Rough figures, taken from calculations and perturbed at random

* polar orthorhombic HfO2, complex of C at an O site and substitutional Y on the Hf sublattice: approximate HSE06 -1/-2 level relative to the VBM 3.46 eV
* cubic In2O3, first-neighbour pair formed by a single Ga atom replacing In and an extra F atom between lattice sites: approximate HSE06 (remark: Ga_In–F_i can rearrange into a lower defect) transition level for 0/-1 relative to the VBM 0.9 eV
* β-Ga2O3, +3 state of the interstitial In atom: approximate HSE06 (remark: In r2SCAN a form with the displaced host atom further from the guest, or the host further rearranged, lies up to 0.2 eV below the lowest compact form) kinetic barrier to long-range diffusion (along [0 1 0]) 0.88 eV
* m-ZrO2, Mg_Zr-Sr_Zr pair: approximate HSE06 (remark: the host may rearrange around Mg_Zr–Sr_Zr(0); the host may rearrange around Mg_Zr–Sr_Zr(-2)) transition level above valence band (0/-2) 1.17 eV
* alpha-Al2O3 in R-3c, nearest-neighbor pair of a vacant O site and substitutional Mg on the Al sublattice: approximate HSE06 transition level above valence band (0/-1) 4.28 eV
* 3C-SiC, 1NN complex of O on the C sublattice with one C atom in place of a host Si atom: approximate HSE06 (remark: at or just beyond a band edge in HSE06) thermodynamic +1/0 level above the valence band 1.76 eV
* silicon, Al_Si substitution paired with interstitial F: approximate HSE06 binding energy for E_F pinned at mid-gap 1.53 eV
* BAs in F-43m, F interstitial carrying total charge -1, zinc-blende: approximate r2SCAN migration barrier (in all three dimensions) 1.13 eV
* bulk 2H-MoS2, Ta-on-Mo substitution paired with O at a site normally held by S at nearest-neighbour distance: approximate HSE06 binding energy, neutral complex from neutral partners 0.7 eV
* zircon, ZrSiO4, Pd interstitial [0]: approximate r2SCAN energy barrier for diffusion (excluding formation) (along [0 0 1]) 0.3 eV
* β-Si3N4, nearest-neighbour configuration of substitutional Ti on the Si site and H at an interstitial site: approximate HSE06 (remark: some electrons of Ti_Si–H_i(-3) may be the host's own) transition level above valence band (-2/-3) 5.88 eV
* C in Fd-3m, vacancy-mediated Ge diffusion, diamond-cubic, on C's site, paired with a vacancy of C, charge -2: approximate r2SCAN diffusion barrier (in all three dimensions) 8.08 eV
* Y3Al5O12, mobile interstitial Cu with charge +2, garnet, unpaired electrons: 1: approximate r2SCAN migration barrier (along [1 -1 -1]) 0.25 eV
* wurtzite ZnO, -1 state of F on interstitial sites: approximate r2SCAN diffusion barrier (within the (0 0 1) plane) 0.45 eV
* rutile GeO2, Hf on interstitial sites [+2]: approximate HSE06 (remark: At the lowest form or the saddle a carrier is only weakly bound, and spreads over much of the supercell) activation energy for migration (within the (0 0 1) plane) 3.23 eV
* In0.5Ga0.5As, with In and Ga in alternate (001) planes (the real alloy is mostly random), nearest-neighbor pair of a vacant Ga site and a S atom occupying an As site: approximate HSE06 (remark: S_As–v_Ga(0) may not be converged) transition level above valence band (0/-1) 0.32 eV
* YF3 in Pnma, migration of interstitial Ar, orthorhombic, charge 0: approximate r2SCAN (remark: In r2SCAN another form that isn't compact lies up to 0.2 eV below the one that the barrier counts from) migration barrier (along [0 1 0]) 0.64 eV
* bixbyite Sc2O3, vacancy on the O site next to a vacancy on the Sc site: approximate HSE06 equilibrium binding energy at mid-gap 2.3 eV
* rutile TiO2, nearest-neighbor pair of a Ga atom occupying a Ti site and an Al_Ti substitution: approximate HSE06 (remark: sensitive to the host's soft mode; the host may rearrange around Al_Ti–Ga_Ti(+1)) reaction energy gain for Al_Ti(+1) + Ga_Ti(0) → Al_Ti–Ga_Ti(+1) 0.34 eV
* InGaZnO4 in P2/m, Li_Zn-N_O complex, an ordered alloy: approximate HSE06 (remark: N_O(+4) may not be converged) fixed-charge binding energy (q = +3) 0.86 eV
* wurtzite AlN, extra N atom between lattice sites immediately neighbouring a single Ga atom replacing Al: approximate HSE06 ε(+3/+2) measured down from the conduction band edge 5.2 eV
* cuprite (Cu2O), Cl_O-Zn_Cu pair: approximate HSE06 (remark: the host may rearrange around Cl_O–Zn_Cu(-1)) 0/-1 thermodynamic level below the CBM 0.16 eV
* HfZrO4 in Pc, Ti occupying one Hf site in the first coordination shell of one Ga atom in place of a host Hf atom, an ordered alloy: approximate HSE06 binding energy (positive if they attract) (Ga_Hf(-1) + Ti_Hf(-1) → Ga_Hf–Ti_Hf(-2)) 0.17 eV
* ZnTe, diffusing Br interstitials [-1], zinc-blende: approximate r2SCAN migration energy (in all three dimensions) 0.82 eV